Predictions of a model fitted to DFT for real and hypothetical materials (not simulated directly):

[ML-r2SCAN meta-GGA] rubidium copper gold hydride Rb₂CuAuH₆ (I4/mmm, tetragonal): K0 = 19 GPa